Task: estimate the ML-DFT-r2SCAN result for a-(HfO2)0.649(Al2O3)0.299(ZrO2)0.052 (remark: a learned potential made the glass).
Answer: low-frequency dielectric constant 14.7

Task: estimate the ML-r2SCAN+rVV10 result for C8H4Fe2O2 (No. 14) (remark: without LO-TO splitting).
Answer: ω_max(Γ) 3178 cm-1

Task: estimate the ML-r2SCAN with hybrid band edges result for amorphous Ga0.5Si0.5O1.27N0.32 on GaN (remark: a learned potential made the glass; this method failed a lab check).
Answer: conduction band offset E_c(insulator) − E_c(semiconductor) 1.82 eV

Q: What does ML-r2SCAN+rVV10 give for AuSn4(001) on a CdZnTe2(100) [zincblende (110)] substrate (remark: this method failed a lab check)?
A: The interface separation energy is 0.46 J m-2.

Task: estimate the ML-DFT-HSE06 result for Tl2GeO7C (No. 2).
Answer: high-frequency dielectric constant 3.90

Q: What does ML-r2SCAN+U give for the (001) Cu6Mn11Mg3O26 surface (No. 1) (from the bulk band edges)?
A: The ionisation energy is 4.98 eV.

Task: estimate the ML-r2SCAN+rVV10 with HSE06 band edges result for Li2O(111) with an Ir(001) overlayer.
Answer: φ_Bn 4.44 eV

Task: estimate the ML-DFT-r2SCAN result for GaCo2 (No. 147).
Answer: ħω_p 5.01 eV

Task: estimate the ML-DFT-r2SCAN result for amorphous Ta54Ti46 oxide (remark: a learned potential made the glass).
Answer: low-frequency dielectric constant 23.3

Task: estimate the ML-DFT-r2SCAN result for ZrTe3O8 (No. 206).
Answer: shear modulus 37.1 GPa

Task: estimate the ML-r2SCAN with HSE06 band edges result for Ta2Si on top of Cd2SeTe(001) (remark: this method failed a lab check).
Answer: φ_Bn -0.01 eV

Q: What does ML-r2SCAN+rVV10 give for ordered K0.5Na0.5MgHF2 (No. 65)?
A: The predicted band gap is 5.83 eV.

Q: What does ML-DFT-r2SCAN give for LaSiTe (No. 129)?
A: The compression modulus is 53 GPa.

Task: estimate the ML-DFT-r2SCAN result for CrW4Ta5 (No. 123).
Answer: predicted band gap 0.00 eV

Task: estimate the ML-DFT-r2SCAN result for Nb3W4Mo (P4/mmm).
Answer: ħω_p 7.30 eV

Q: What does ML-DFT-r2SCAN give for Y5AcSe6 (No. 12)?
A: The E_form is -2.04 eV atom⁻¹.